Rough figures, taken from calculations and perturbed at random

| formula | space group | system | method | remark | result |
|---|---|---|---|---|---|
| baddeleyite-type HfO2 | - | Nb_Hf-Sn_Hf complex | approximate HSE06 | - | thermodynamic charge transition level (+1/0) from the valence band 4.28 eV |
| α-Al2O3 | - | V_Al defect next to Cl on the O sublattice | approximate HSE06 | Cl_O–v_Al can rearrange into a lower defect | transition level for +1/0 relative to the VBM 1.5 eV |
| zinc-blende SiGe | F-43m | Ge vacancy, an ordered alloy | approximate HSE06 | v_Ge(-2) can rearrange into a lower defect; v_Ge(-3) can rearrange into a lower defect | ε(-2/-3) referenced to the valence band edge 1.16 eV |
| wurtzite GaN | - | As occupying one N site and interstitial H on neighbouring sites | approximate HSE06 | - | ε(+1/-1) − E_V 3.01 eV |
| 4H-SiC | - | complex of oxygen on the carbon site and titanium in place of one silicon atom | approximate HSE06 | - | transition level above valence band (+1/0) 2.2 eV |
| rock-salt MgO | - | H atom at an interstitial site beside a H atom at an interstitial site | approximate HSE06 | - | thermodynamic charge transition level (+2/0) from the valence band 3.72 eV |
| hexagonal BN | - | Mg on B's site next to O on N's site | approximate HSE06 | - | transition level for 0/-1 relative to the VBM 5.61 eV |
| ZB GaAs | - | Ga monovacancy adjacent to one B atom in place of a host Ga atom | approximate HSE06 | B_Ga–v_Ga can rearrange into a lower defect | -2/-3 level relative to the VBM 0.87 eV |
| Hf0.5Zr0.5O2 in hafnia's polar orthorhombic form, with Hf and Zr in alternate (001) planes | - | C_O substitution paired with a hydrogen atom at an interstitial site | approximate HSE06 | - | transition level above valence band (+5/+3) 2.35 eV |
| β-Ga2O3 | - | single O vacancy immediately neighbouring the N-on-O substitution | approximate HSE06 | - | thermodynamic charge transition level (+1/-1) from the valence band 2.5 eV |
| molybdenite (MoS2) | P63/mmc | complex of a N atom occupying a S site and a Mo vacancy | approximate HSE06 | the host may rearrange around N_S–v_Mo(-2); the host may rearrange around N_S–v_Mo(-3); N_S–v_Mo(-3) may not be converged; N_S–v_Mo can rearrange into a lower defect | thermodynamic -2/-3 level above the valence band 1.01 eV |
| HfSiO4 | I41/amd | one Si atom in place of a host Hf atom in the first coordination shell of a single La atom replacing Hf | approximate HSE06 | the host may rearrange around La_Hf–Si_Hf(+1) | transition level above valence band (+1/0) 1.23 eV |